Values estimated by a neural network for known or invented materials (not calculations)

When the (1 1 0) Ta7CrGa2Ni9 surface [Cm] is calculated with ML-RPBE, the adsorption energy of H by RPBE is -0.79 eV.
We ran ML-HSE06 on a vacant oxygen site in SrCdHf7O16 [R3] (remark: further charges may be stable) and found that its transition level above valence band (+1/0) is 3.62 eV.
We ran ML-r2SCAN+rVV10 on a dilute La solute in Bi [R-3m] and found that its heat of solution from its element is -1.31 eV.
When ErGa2/diamond(001) is calculated with ML-r2SCAN, the interface energy is 3.93 J/m².